CrSn$_{2}$AuS$_{4}$ (P-1) was studied in ML-HSE06, where its predicted band gap equals 0.75 eV. Within ML-r2SCAN+rVV10, Ca$_{9}$Al$_{9}$P$_{6}$Rh$_{6}$W (C2) is found to have an energy of formation of -0.92 eV/atom. Within ML-r2SCAN+rVV10, amorphous In49B45Sr6 oxide (remark: a learned potential made the glass) is found to have a formation energy of -2.25 eV/atom. Within ML-r2SCAN, the (0001) face of Sc$_{6}$GaBi$_{2}$ (P-62m) is found to have a work function of 3.07 eV.